compound & space group & case & theory & remark & result \\
\hline
GeNb$_{2}$O$_{6}$ & C2/c, #15 & substitutional Ru on the Nb site ($\mathrm{Ru_{Nb}}$) & an ML model of the study of a defect (r²SCAN, against HSE06's band edges) & further charges may be stable & formation energy of the defect with the Fermi level at mid-gap, under growth conditions that favour it 1.24 eV \\
Tl$_{2}$GeS$_{3}$ & P-1, #2 & Tl-on-S antisite defect ($\mathrm{Tl_{S}}$), defect formation energy minimized over growth conditions & ML-r²SCAN+rVV10 with HSE06 band edges & further charges may be stable & formation energy with the Fermi level at midgap 1.14 eV \\
zinc vanadium oxide (Zn$_{2}$V$_{2}$O$_{7}$) & C2/m, #12 & substitutional Mn on the vanadium site ($\mathrm{Mn_{V}}$) & an ML model of the study of a defect (r²SCAN, against HSE06's band edges, with one trapped carrier's self-interaction removed) & further charges may be stable & formation energy of the defect with the Fermi level at mid-gap, under growth conditions that favour it 1.29 eV \\
lithium barium arsenide (LiBaAs) & P-6m2, #187 & Li-on-Ba antisite defect ($\mathrm{Li_{Ba}}$), defect formation energy minimized over growth conditions & ML-r²SCAN+rVV10 with HSE06 band edges & further charges may be stable & formation energy with the Fermi level at midgap 1.52 eV \\
B$_{3}$AsO$_{6}$ & Cc, #9 & missing O atom ($\mathrm{v_{O}}$), defect formation energy minimized over growth conditions & ML-r²SCAN with HSE06 band edges & further charges may be stable & formation energy with the Fermi level at midgap 2.55 eV \\
tantalum ruthenium antimonide (TaRuSb) & F-43m, #216 & substitutional C on the Sb site ($\mathrm{C_{Sb}}$), defect formation energy minimized over growth conditions & ML-r²SCAN with HSE06 band edges & further charges may be stable & formation energy with the Fermi level at midgap 6.09 eV \\
As$_{2}$S$_{3}$ & P-1, #2 & substitutional Sn on the As site ($\mathrm{Sn_{As}}$), defect formation energy minimized over growth conditions & ML-r²SCAN+rVV10 with HSE06 band edges & further charges may be stable & formation energy with the Fermi level at midgap 0.83 eV \\
Na2Be2SnAs2P2 & P1 & Si on Be's site, in the growth that favours it most & ML-r²SCAN+rVV10 with HSE06 band edges & further charges may be stable & formation energy with the Fermi level at midgap 1.48 eV \\
defect-spinel Al$_{2}$S$_{3}$ & - & substitutional Zr on the Al site ($\mathrm{Zr_{Al}}$), defect formation energy minimized over growth conditions & ML-r²SCAN with HSE06 band edges & further charges may be stable & formation energy with the Fermi level at midgap 0.38 eV \\
InGaP2 & P-4m2 & Mg on In's site, in the growth that favours it most & ML-r²SCAN with HSE06 band edges & further charges may be stable & formation energy with the Fermi level at midgap 0.27 eV \\
strontium magnesium oxide (SrMgO$_{2}$) & Pnma, #62 & native O interstitial ($\mathrm{O_{i}}$), defect formation energy minimized over growth conditions & ML-r²SCAN with HSE06 band edges & further charges may be stable & formation energy with the Fermi level at midgap 1.63 eV \\
GeS & Pnma, #62 & substitutional As on the S site ($\mathrm{As_{S}}$) & an ML model of the study of a defect (r²SCAN+rVV10, against HSE06's band edges) & further charges may be stable & formation energy of the defect with the Fermi level at mid-gap, under growth conditions that favour it 0.49 eV \\
Zn$_{2}$GaPN$_{4}$ & I-4, #82 & substitutional Mg on the Ga site ($\mathrm{Mg_{Ga}}$) & an ML model of the study of a defect (r²SCAN, against HSE06's band edges) & further charges may be stable & formation energy of the defect with the Fermi level at mid-gap, under growth conditions that favour it 0.63 eV \\
In$_{6}$TeO$_{12}$ & R-3, #148 & substitutional Mg on the In site ($\mathrm{Mg_{In}}$), defect formation energy minimized over growth conditions & ML-r²SCAN with HSE06 band edges & further charges may be stable & formation energy with the Fermi level at midgap 1.64 eV \\
strontium hafnium oxide (Sr$_{2}$HfO$_{4}$) & I4/mmm, #139 & In in an interstitial position ($\mathrm{In_{i}}$), defect formation energy minimized over growth conditions & ML-r²SCAN with HSE06 band edges & further charges may be stable & formation energy with the Fermi level at midgap 2.94 eV \\
zinc tantalum nitride (Zn$_{2}$TaN$_{3}$) & Cmc2$_{1}$, #36 & H in an interstitial position ($\mathrm{H_{i}}$) & an ML model of the study of a defect (r²SCAN, against HSE06's band edges) & further charges may be stable & formation energy of the defect with the Fermi level at mid-gap, under growth conditions that favour it 1.01 eV \\
cadmium beryllium telluride (CdBe$_{4}$Te$_{5}$) & I-4m2, #119 & H in an interstitial position ($\mathrm{H_{i}}$) & an ML model of the study of a defect (r²SCAN+rVV10, against HSE06's band edges) & further charges may be stable & formation energy of the defect with the Fermi level at mid-gap, under growth conditions that favour it 1.42 eV \\
Ba$_{7}$Sb$_{2}$Te$_{4}$ & P1, #1 & Sb-on-Ba antisite defect ($\mathrm{Sb_{Ba}}$), defect formation energy minimized over growth conditions & ML-r²SCAN with HSE06 band edges & further charges may be stable & formation energy with the Fermi level at midgap 1.62 eV \\
indium aluminum antimonide (InAlSb$_{2}$) & I-42d, #122 & substitutional Mg on the In site ($\mathrm{Mg_{In}}$), defect formation energy minimized over growth conditions & ML-r²SCAN+rVV10 with HSE06 band edges & further charges may be stable & formation energy with the Fermi level at midgap 0.10 eV \\
BeCdGe$_{2}$As$_{4}$ & I-4, #82 & Ca in an interstitial position ($\mathrm{Ca_{i}}$) & an ML model of the study of a defect (r²SCAN, against HSE06's band edges) & further charges may be stable & formation energy of the defect with the Fermi level at mid-gap, under growth conditions that favour it 3.02 eV \\
strontium zirconium oxide (Sr$_{2}$ZrO$_{4}$) & I4/mmm, #139 & native Zr interstitial ($\mathrm{Zr_{i}}$), defect formation energy minimized over growth conditions & ML-r²SCAN with HSE06 band edges & further charges may be stable & formation energy with the Fermi level at midgap -0.87 eV \\
LiBa$_{4}$SbTe$_{3}$ & P3m1, #156 & missing Te atom ($\mathrm{v_{Te}}$), defect formation energy minimized over growth conditions & ML-r²SCAN+rVV10 with HSE06 band edges & further charges may be stable & formation energy with the Fermi level at midgap 0.14 eV \\
titanium tin oxide (TiSnO$_{3}$) & P2$_{1}$/m, #11 & substitutional W on the Ti site ($\mathrm{W_{Ti}}$), defect formation energy minimized over growth conditions & ML-r²SCAN+rVV10 with HSE06 band edges & further charges may be stable & formation energy with the Fermi level at midgap 1.03 eV \\
cubic HfP$_{2}$O$_{7}$ & Pa-3, #205 & missing O atom ($\mathrm{v_{O}}$), defect formation energy minimized over growth conditions & ML-r²SCAN with HSE06 band edges & further charges may be stable & formation energy with the Fermi level at midgap 1.26 eV \\